Surrogate-model predictions

tetragonal Mo<sub>2</sub>N(100)/orthorhombic VB(010) stack by ML-estimated r2SCAN+rVV10 → work of separation (WoS) 4.83 J/m2
Pb(111) on O-ended PtCoO2(0001) (delafossite structure) by ML-estimated r2SCAN+rVV10 (remark: this method has passed no lab check, and failed one on pairs that react) → interfacial cleavage energy 2.42 J/m2
orthorhombic K<sub>2</sub>PtS<sub>2</sub>(011)/cubic CdSe(100) stack by ML-estimated r2SCAN+rVV10 → work of separation (WoS) 0.69 J/m2
tetragonal MoO<sub>2</sub>(100)/monoclinic LaNbO<sub>4</sub>(22-1) stack by ML-estimated r2SCAN+rVV10 (remark: this method failed a lab check: work of separation) → work of separation (WoS) 1.4 J/m2
cubic SrMg(111)/cubic NdMg<sub>2</sub>(111) stack by ML-estimated r2SCAN+rVV10 → work of separation (WoS) 1.65 J/m2
cubic FeNi<sub>3</sub>(100)/hexagonal WC(10-10) stack by ML-estimated r2SCAN+rVV10 → work of separation (WoS) 5.09 J/m2
hexagonal YCu<sub>5</sub>(0001)/tetragonal MoO<sub>2</sub>(101) stack by ML-estimated r2SCAN+rVV10 → work of separation (WoS) 2.62 J/m2
P21/m ZrTe3(001) on Fd-3m Ti2C(100) by ML-estimated r2SCAN+rVV10 → work of separation (WoS) 2.05 J/m2
cubic OsSi(100)/cubic PbS(100) stack by ML-estimated r2SCAN+rVV10 → work of separation (WoS) 1.73 J/m2
I-42d CdGeAs2(101) on Pnnm RuSb2(010) by ML-estimated r2SCAN+rVV10 → work of separation (WoS) 1.04 J/m2
R-3m LiPb(10-11) on Pnma YF3(010) by ML-estimated r2SCAN+rVV10 (remark: this method failed a lab check: work of separation) → work of separation (WoS) 0.67 J/m2
Be(0001) on a tugarinovite-type MoO<sub>2</sub>(−101) substrate by ML-estimated r2SCAN+rVV10 (remark: this method has passed no lab check, and failed one on pairs that react) → interfacial cleavage energy 2.79 J/m2
rhombohedral Ni<sub>3</sub>Se<sub>2</sub>(10-11)/orthorhombic ThS<sub>2</sub>(001) stack by ML-estimated r2SCAN+rVV10 (remark: this method failed a lab check: work of separation) → work of separation (WoS) 0.82 J/m2
tetragonal Pt<sub>3</sub>Ge(112)/cubic CoSi<sub>2</sub>(110) stack by ML-estimated r2SCAN+rVV10 → work of separation (WoS) 3.79 J/m2
Ir(001) on a Si-terminated FeSi-type CoSi(111) substrate by ML-estimated r2SCAN+rVV10 (remark: this method has passed no lab check, and failed one on pairs that react) → interfacial cleavage energy 5.02 J/m2
orthorhombic Rb<sub>2</sub>PtS<sub>2</sub>(011)/hexagonal ZnS(10-10) stack by ML-estimated r2SCAN+rVV10 → work of separation (WoS) 0.62 J/m2